# ML estimates for known or invented materials

Ir$_2$WO$_6$ in P321 by ML-r²SCAN+U+rVV10 (remark: without LO-TO splitting) → highest-frequency Γ mode without LO–TO splitting 795 cm⁻¹